# Predictions of a model fitted to DFT (not calculations)

At the ML-r2SCAN level, the (001) surface of aluminum tungsten oxide (Al6W2O) (space group No. 2) shows an E_surf of 1.26 J/m2.